crystal	space group	case	method	remark	result
K2LiCrF6	P-3m1	-	ML-r2SCAN shifted to the HSE06 gap	-	n(589 nm) 1.5
hexagonal NiSb(10$\bar{1}$0)/hexagonal NbN(10$\bar{1}$0) interface, fit 2	-	-	ML-r2SCAN+rVV10	-	work function difference (NiSb minus NbN) -0.8 eV
Sr$_3$BN$_3$	P4/mmm, #123	-	ML-r2SCAN	-	volumetric mass density 4.2 g/cm³
Mn$_{13}$Al$_4$Sb$_2$Sn$_2$O$_{28}$	C2/m, #12	-	ML-HSE06	-	electronic polarisability 51 Å³ per formula unit
ZrSi$_2$P$_4$	P$\bar{3}$1c, #163	point defect S$_\text{P}$	ML-HSE06	further charges may be stable	(1+/0) charge transition level below the CBM 0.0 eV
Sr$_3$CuPtO$_6$	C2/c, #15	-	ML-r2SCAN shifted to the HSE06 gap	-	optical absorption coefficient for vertical transitions at a wavelength of 589 nm 0 per μm
Rb$_2$Sn$_2$BiSb	P3m1, #156	-	ML-r2SCAN+rVV10	-	valence-band separation E$_{v1}$ − E$_{v2}$ 0.37 eV
BaMnSn$_2$	R$\bar{3}$m, #166	-	ML-r2SCAN	-	density of states at the Fermi level 0.30 per eV per atom
Sr$_4$CaF$_{10}$	I4/m, #87	-	ML-r2SCAN	-	single-crystal elastic constant C33 126 GPa
CaSn$_2$Se$_3$	R32, #155	-	ML-r2SCAN+rVV10 and r2SCAN	-	single-crystal elastic constant C11 79 GPa
glassy Ta$_{0.46}$Hf$_{0.3}$Al$_{0.24}$O$_{2.11}$	-	-	ML-r2SCAN with HSE06's shift	a learned potential made the glass; this method failed a lab check	n at 633 nm 2.01
In$_2$GeSe$_4$	C2/m, #12	neutral point defect v$_\text{In}$	ML-r2SCAN+rVV10	-	change in total cell magnetization due to one vacancy 0.00 μB
monoclinic MoO$_2$(10$\bar{1}$)/wurtzite-derived Zn$_2$PN$_3$(100) interface	-	-	ML-r2SCAN+rVV10	-	potential step due to the interface dipole 0.3 eV
Sc$_5$AlBN$_6$	R3m, #160	-	ML-r2SCAN	-	magnetic moment per atom 0.00 μB/atom
Ti$_3$NbAlV$_9$Au	Pca2$_1$, #29	-	ML-r2SCAN	-	interband contribution to ε$_2$ at 5 eV 8.4
VCu$_{13}$Pd$_2$Au	Imma, #74	-	ML-r2SCAN	-	density of states at the Fermi level 0.40 per eV per atom